# Surrogate-model predictions for real and hypothetical materials (not calculations)

- In (101) bonded to Zr-terminated aluminium diboride-type ZrB2 (0001): ML-r²SCAN+rVV10 interfacial separation 2.51 Å
- Pd (001) bonded to N-terminated ε-Fe2N-type Ta2N (−12−11): ML-r²SCAN+rVV10 interfacial separation 1.29 Å
- In (101) bonded to calcite-type MgCO3 (10−14): ML-r²SCAN+rVV10 interfacial separation 2.93 Å
- Bi (0001) bonded to calcite-type CaCO3 (10−14): ML-r²SCAN+rVV10 interfacial separation 2.82 Å